Surrogate-model predictions

At the estimated HSE06 level, As at a site normally held by Zn and substitutional Al on the In site side by side in InGaZnO4 (P2/m) (an ordered alloy) shows a binding energy (positive if they attract) (Fermi level at the conduction band's bottom) of 0.07 eV.
At the estimated HSE06 level, a single N interstitial immediately neighbouring one C atom in place of a host O atom in bixbyite In2O3 shows a charge-conserving binding energy for C_O(+4) + N_i(+1) → C_O–N_i(+5) of 2.17 eV.
According to surrogate HSE06, a Si_In substitution beside molybdenum substituting for indium in zinc-blende InP has a reaction energy gain for Mo_In(+1) + Si_In(+1) → Mo_In–Si_In(+2) of -0.2 eV.
According to estimated HSE06, a complex of Sn on the Al site and a Zr atom occupying an Al site in alpha-Al2O3 (R-3c) has a complex binding energy, Sn_Al(+1) + Zr_Al(+1) → Sn_Al–Zr_Al(+2) of -0.39 eV.
At the ML-HSE06 level, sulfur on the germanium site next to a N_i interstitial in diamond-cubic Ge shows a binding energy associated with S_Ge(+1) + N_i(0) → S_Ge–N_i(+1) of 1.51 eV.
According to ML-predicted HSE06, Cd occupying one Al site with the Al-on-As substitution as its nearest neighbour in zinc-blende AlAs (F-43m) has an association energy for Al_As(+1) + Cd_Al(-1) → Al_As–Cd_Al(0) of 1.05 eV.
At the ML-estimated HSE06 level, the Ag_C-Cu_i complex in C (Fd-3m) shows a binding energy (positive if they attract) (Ag_C(0) + Cu_i(+1) → Ag_C–Cu_i(+1)) of 2.17 eV.
At the ML-estimated HSE06 level, a Te atom occupying a Si site beside Ru in place of one Si atom in silicon shows a binding energy (positive if they attract) (Ru_Si(0) + Te_Si(+1) → Ru_Si–Te_Si(+1)) of 1.3 eV.
According to ML-estimated HSE06, the Cu_i defect as a nearest neighbour of a single Sn atom replacing Ge in zinc-blende SiGe (an ordered alloy) has a binding energy with pair and constituents neutral of 0.11 eV.
According to ML-predicted HSE06, Nb on the Zr site beside Ba in place of one Zr atom in monoclinic ZrO2 has a binding energy in the neutral charge state of 2.58 eV.
According to estimated HSE, gallium substituting for lanthanum complexed with a vanadium interstitial in A-La₂O₃ has a pairing energy for Ga_La⁰ + vanadiumᵢ¹⁺ -> (Ga_La–vanadiumᵢ)¹⁺ (energy released on pairing) of 0.97 eV.
According to ML-estimated HSE06, Al at a site normally held by Mo paired with the Ge_Mo substitutional defect at nearest-neighbour distance in molybdenite (MoS2) (P63/mmc) has a binding energy at E_F = the valence band's top of 0.19 eV.
According to surrogate HSE06, a nearest-neighbor pair of a magnesium atom occupying a tin site and a bromine atom occupying an oxygen site in rutile SnO2 (P42/mnm) has a binding energy when E_F lies at mid-gap of 1.62 eV.
According to estimated HSE06, a nearest-neighbor pair of a Sr_Hf substitution and In at a Zr site in HfZrO4 (Pc) (an ordered alloy) has a binding energy with pair and constituents neutral of 0.59 eV.
At the ML-predicted HSE06 level, the Al_Si substitutional defect paired with Cd on the Si sublattice at nearest-neighbour distance in α-quartz SiO2 shows a pair binding energy for a Fermi level at mid-gap of -1.4 eV.
At the estimated HSE06 level, the nearest-neighbour configuration of the C_W substitutional defect and Al on the W sublattice in 2H-WSe2 shows an energy gain upon Al_W(-2) + C_W(0) → Al_W–C_W(-2) of 0.58 eV.
At the ML-HSE06 level, a complex of a phosphorus atom occupying a gallium site and silicon at a gallium site in zinc-blende GaSb shows a binding energy (positive if they attract) (P_Ga(0) + Si_Ga(+1) → P_Ga–Si_Ga(+1)) of 0.18 eV.
According to estimated HSE06, a complex of the F-on-O substitution and a single Cd atom replacing Ge at nearest-neighbour separation in alpha-quartz GeO2 has a fixed-charge binding energy (q = -1) of 2.82 eV.
At the estimated HSE06 level, an extra, interstitial Cu atom next to an extra, interstitial Li atom in polar orthorhombic HfO2 shows a binding energy (positive if they attract) (Fermi level at the host's own trapped hole's level) of -0.24 eV.
At the estimated HSE06 level, the I_N-Mn_i pair in beta-Si3N4 (P63/m) shows an energy released by the reaction I_N(+1) + Mn_i(0) → I_N–Mn_i(+1) of 1.19 eV.
At the ML-estimated HSE06 level, the N_O-Ti_La complex in rhombohedral LaAlO3 shows a binding energy (Fermi level at the valence band's top) of 0.53 eV.
According to ML-predicted HSE06, Sr occupying one C site directly beside P at a site normally held by C in 4H-SiC has a stabilization energy of the pair in P_C(+1) + Sr_C(+2) → P_C–Sr_C(+3) of -0.4 eV.
According to ML-predicted HSE06, Ba on W's site next to interstitial H in tungstenite (WS2) (P63/mmc) has an equilibrium binding energy at the valence band's top of 1.04 eV.
At the surrogate HSE06 level, the Mn_Ga substitutional defect directly beside N occupying one As site in zinc-blende GaAs shows an energy released by the reaction Mn_Ga(-1) + N_As(0) → Mn_Ga–N_As(-1) of 0.37 eV.
At the surrogate HSE06 level, a H_i interstitial next to a Mn interstitial in β-Ga2O3 shows a binding energy for all-neutral constituents of 0.23 eV.
According to estimated HSE06, substitutional Be on the Si sublattice paired with substitutional N on the O sublattice in hafnon (HfSiO4) has a binding energy (Fermi level at the conduction band's bottom) of -1.54 eV.
At the ML-predicted HSE06 level, the nearest-neighbour pair of Cl at a site normally held by O and substitutional Ta on the Sr site in tetragonal SrTiO3 shows a binding energy with pair and constituents neutral of 0.13 eV.
According to estimated HSE06, a nearest-neighbor pair of Si replacing a N atom and substitutional Mg on the Ga sublattice in wurtzite GaN has an energy lowering upon pairing, Mg_Ga(-1) + Si_N(+3) → Mg_Ga–Si_N(+2) of 2.19 eV.
According to surrogate HSE06, substitutional La on the Al site with one C atom in place of a host Al atom as its nearest neighbour in wurtzite AlN has a binding energy for C_Al(+1) + La_Al(+1) → C_Al–La_Al(+2) of 0.86 eV.
According to ML-predicted HSE06, the Sr_Y-Zr_Y pair in bixbyite Y2O3 has a binding energy (positive if they attract) (Sr_Y(0) + Zr_Y(+1) → Sr_Y–Zr_Y(+1)) of 0.22 eV.
According to estimated HSE06, O substituting for P and an interstitial Co atom side by side in zinc-blende GaP has a binding energy evaluated at the conduction band's bottom of 0.95 eV.
According to ML-HSE06, interstitial C next to interstitial F in h-BN (P63/mmc) has a binding energy associated with C_i(+1) + F_i(-1) → C_i–F_i(0) of 2.7 eV.